Surrogate-model predictions

{"compound": "α-W(110)/tetragonal Ba₄As₂O(001) stack", "method": "ML-predicted r²SCAN+rVV10", "remark": "this method failed a lab check: work of separation", "work of separation [J/m^2]": 1.48}
{"compound": "cubic Si(100)/tetragonal BaCu₂O₂(001) stack", "method": "ML-predicted r²SCAN+rVV10", "work of separation [J/m^2]": 2.32}
{"compound": "orthorhombic Ca₂Ge(001)/trigonal BeF₂(10-10) stack", "method": "ML-predicted r²SCAN+rVV10", "work of separation [J/m^2]": 1.18}
{"compound": "rhombohedral Sb(0001)/hexagonal CaAgAs(10-10) stack", "method": "ML-predicted r²SCAN+rVV10", "remark": "this method failed a lab check: work of separation", "work of separation [J/m^2]": 0.87}
{"compound": "tetragonal SrGa₄(112)/cubic SrTl(100) stack", "method": "ML-predicted r²SCAN+rVV10", "work of separation [J/m^2]": 1.3}
{"compound": "hexagonal Sc₅Si₃(10-10)/mullite-type Bi₂Al₄O₉(010) stack", "method": "ML-predicted r²SCAN+rVV10", "remark": "this method failed a lab check: work of separation", "work of separation [J/m^2]": 2.74}
{"compound": "cubic TiC(100)/orthorhombic RbO(001) stack", "method": "ML-predicted r²SCAN+rVV10", "remark": "this method failed a lab check: work of separation", "work of separation [J/m^2]": 0.33}
{"compound": "Fm-3m VH2(111) on Pm-3m TbHg(100)", "method": "ML-predicted r²SCAN+rVV10", "work of separation [J/m^2]": 2.5}
{"compound": "Pbam Y4C5(010) on Pm-3m ScAl3(110)", "method": "ML-predicted r²SCAN+rVV10", "work of separation [J/m^2]": 2.39}
{"compound": "Im-3m Ta(100) on Fm-3m NaI(100)", "method": "ML-predicted r²SCAN+rVV10", "remark": "this method failed a lab check: work of separation", "work of separation [J/m^2]": 0.47}
{"compound": "cubic CoAl(100)/cubic SrPd₂(100) stack", "method": "ML-predicted r²SCAN+rVV10", "work of separation [J/m^2]": 3.58}
{"compound": "W₂C(111) with a Hf(0001) overlayer", "method": "ML-predicted r²SCAN+rVV10", "remark": "this method has passed no lab check, and failed one on pairs that react", "work of separation [J/m^2]": 4.46}